Properties predicted by machine learning for materials that may not exist:

Task: estimate the ML-r2SCAN+rVV10 result for amorphous Si49La25B16Fe10 oxide (remark: a learned potential made the glass).
Answer: modulus of elasticity 64 GPa

Q: What does ML-r2SCAN+rVV10 give for amorphous In0.65Sn0.23Ge0.12O1.675 (remark: a learned potential made the glass)?
A: The modulus of elasticity is 108 GPa.

Q: What does ML-r2SCAN+rVV10 give for amorphous Zr0.73Bi0.16Si0.11O1.92 (remark: a learned potential made the glass)?
A: The modulus of elasticity is 112 GPa.

Q: What does ML-r2SCAN+rVV10 give for amorphous As15Ge43Te42 (remark: a learned potential made the glass)?
A: The modulus of elasticity is 30.1 GPa.

Task: estimate the ML-r2SCAN+rVV10 result for amorphous Ta0.54Y0.34Ti0.12O2.1 (remark: a learned potential made the glass).
Answer: modulus of elasticity 104 GPa

Q: What does ML-r2SCAN+rVV10 give for amorphous Ta0.78Te0.18Al0.04O2.37 (remark: a learned potential made the glass)?
A: The modulus of elasticity is 82 GPa.

Q: What does ML-r2SCAN give for Co12Mo56Nb32 glass (remark: a learned potential made the glass; the modulus is about 15% above a fully relaxed glass's)?
A: The modulus of elasticity is 142 GPa.

Task: estimate the ML-r2SCAN+rVV10 result for amorphous B0.6Si0.4OxNy (N/(N+O) = 0.3) (remark: a learned potential made the glass).
Answer: modulus of elasticity 68 GPa

Task: estimate the ML-r2SCAN result for amorphous La80Y20 (remark: a learned potential made the glass; the modulus is about 15% above a fully relaxed glass's).
Answer: modulus of elasticity 28.0 GPa

Task: estimate the ML-r2SCAN+rVV10 result for amorphous Hf47Sc42N11 oxide (remark: a learned potential made the glass).
Answer: modulus of elasticity 141 GPa

Q: What does ML-r2SCAN+rVV10 give for amorphous Ca0.7Sn0.15Ti0.15O1.3 (remark: a learned potential made the glass)?
A: The modulus of elasticity is 83 GPa.

Task: estimate the ML-r2SCAN+rVV10 result for amorphous In0.43Zn0.34Sn0.13Ga0.1O1.395 (remark: a learned potential made the glass).
Answer: modulus of elasticity 108 GPa

Q: What does ML-r2SCAN+rVV10 give for amorphous As7Se12Te81 (remark: a learned potential made the glass)?
A: The modulus of elasticity is 18.4 GPa.

Q: What does ML-r2SCAN+rVV10 give for amorphous Zr0.36Hf0.34La0.3O1.85 (remark: a learned potential made the glass)?
A: The modulus of elasticity is 117 GPa.

Task: estimate the ML-r2SCAN+rVV10 result for amorphous Sn84Hf16 oxynitride with 40% N (remark: a learned potential made the glass).
Answer: modulus of elasticity 121 GPa

Task: estimate the ML-r2SCAN+rVV10 result for amorphous Ba0.89Hf0.06Al0.05O1.085 (remark: a learned potential made the glass).
Answer: modulus of elasticity 40.6 GPa

Q: What does ML-r2SCAN give for amorphous Ni39Fe54Al7 (remark: a learned potential made the glass; the modulus is about 15% above a fully relaxed glass's)?
A: The modulus of elasticity is 138 GPa.

Task: estimate the ML-r2SCAN+rVV10 result for amorphous Al0.46Y0.33B0.21OxNy (N/(N+O) = 0.49) (remark: a learned potential made the glass).
Answer: modulus of elasticity 129 GPa

Q: What does ML-r2SCAN+rVV10 give for amorphous Sb26As24Se50 (remark: a learned potential made the glass)?
A: The modulus of elasticity is 18.7 GPa.

Task: estimate the ML-r2SCAN+rVV10 result for amorphous Al0.49Lu0.41Te0.1O1.55 (remark: a learned potential made the glass).
Answer: modulus of elasticity 116 GPa

Task: estimate the ML-r2SCAN+rVV10 result for amorphous Hf0.63Ta0.25Y0.12O2.065 (remark: a learned potential made the glass).
Answer: modulus of elasticity 133 GPa

Task: estimate the ML-r2SCAN+rVV10 result for amorphous Ge33S51Al16 (remark: a learned potential made the glass).
Answer: modulus of elasticity 40.5 GPa

Task: estimate the ML-r2SCAN result for amorphous Co70Si30 (remark: a learned potential made the glass; the modulus is about 15% above a fully relaxed glass's).
Answer: modulus of elasticity 183 GPa

Task: estimate the ML-r2SCAN+rVV10 result for amorphous In68Zn15Al9Ga8 oxide (remark: a learned potential made the glass).
Answer: modulus of elasticity 109 GPa

Task: estimate the ML-r2SCAN+rVV10 result for amorphous Hf5Se95 (remark: a learned potential made the glass).
Answer: modulus of elasticity 12.9 GPa

Task: estimate the ML-r2SCAN+rVV10 result for amorphous Ag14In24Sb62 (remark: a learned potential made the glass).
Answer: modulus of elasticity 39.5 GPa

Q: What does ML-r2SCAN+rVV10 give for amorphous Ge6Te91Se3 (remark: a learned potential made the glass)?
A: The modulus of elasticity is 18.9 GPa.

Task: estimate the ML-r2SCAN+rVV10 result for amorphous Se86Si8Sn6 (remark: a learned potential made the glass).
Answer: modulus of elasticity 12.7 GPa

Q: What does ML-r2SCAN+rVV10 give for amorphous Si0.76Mg0.19Zr0.05O1.81 (remark: a learned potential made the glass)?
A: The modulus of elasticity is 74 GPa.

Q: What does ML-r2SCAN+rVV10 give for amorphous S36Hf33Zn31 oxide (remark: a learned potential made the glass)?
A: The modulus of elasticity is 74 GPa.

Q: What does ML-r2SCAN+rVV10 give for amorphous Bi57Nb43 oxide (remark: a learned potential made the glass)?
A: The modulus of elasticity is 56 GPa.

Q: What does ML-r2SCAN+rVV10 give for amorphous As46Y32B22 oxynitride with 20% N (remark: a learned potential made the glass)?
A: The modulus of elasticity is 79 GPa.